Values estimated by a neural network for possibly hypothetical materials (not first-principles results).

CaCd2O3 (No. 36), neutral Vac_Ca center, Ca-rich; ML-r2SCAN; change in net magnetic moment 1.79 Bohr magnetons
BaSb2F7 (No. 2); ML-r²SCAN+U; predicted a_V (lowest direct gap) 0.69 eV
Ti-ended Ti5Si3(10−11) (Mn5Si3 type) covered by Ir(001); ML-r²SCAN+rVV10 (remark: this method failed a lab check); contact angle 47 °
BaAsF7 (No. 11); ML-r2SCAN; Fröhlich coupling constant α for holes 18.1